Mg8Ca3BaAs4 (space group No. 63)
functional: ML-r²SCAN
remark: without LO-TO splitting
highest-frequency Γ mode without LO–TO splitting: 298 cm⁻¹

NbYF6 (space group No. 143)
functional: ML-r²SCAN
remark: without LO-TO splitting
highest-frequency Γ mode without LO–TO splitting: 599 cm⁻¹

Sr3B2Te6 (space group No. 15)
functional: ML-r²SCAN
remark: without LO-TO splitting
highest-frequency Γ mode without LO–TO splitting: 656 cm⁻¹

NaYGe2O6 (space group C2/c)
functional: ML-r2SCAN+U
remark: without LO-TO splitting
highest-frequency Γ mode without LO–TO splitting: 897 cm⁻¹

B5ZnSi (space group No. 123)
functional: ML-r²SCAN
remark: without LO-TO splitting
highest-frequency Γ mode without LO–TO splitting: 1037 cm⁻¹

Si2Te5 (space group No. 36)
functional: ML-r2SCAN+rVV10
remark: without LO-TO splitting
highest-frequency Γ mode without LO–TO splitting: 405 cm⁻¹

VTiSrO5 (space group No. 63)
functional: ML-r2SCAN+U
remark: without LO-TO splitting
highest-frequency Γ mode without LO–TO splitting: 908 cm⁻¹

C2H10F10O2Np2 (space group No. 15)
functional: ML-r2SCAN+rVV10
remark: without LO-TO splitting
highest-frequency Γ mode without LO–TO splitting: 3532 cm⁻¹

C4H8Cl3GaO (space group No. 11)
functional: ML-r²SCAN
remark: without LO-TO splitting
highest-frequency Γ mode without LO–TO splitting: 3095 cm⁻¹

InPbSr3O6 (space group No. 167)
functional: ML-PBEsol+U
remark: without LO-TO splitting
highest-frequency Γ mode without LO–TO splitting: 519 cm⁻¹

ZnCo4La (space group No. 191)
functional: ML-r²SCAN
remark: without LO-TO splitting
highest-frequency Γ mode without LO–TO splitting: 292 cm⁻¹

U3Zn2Sn2Te3O24 (space group P1)
functional: ML-r²SCAN
remark: without LO-TO splitting
highest-frequency Γ mode without LO–TO splitting: 835 cm⁻¹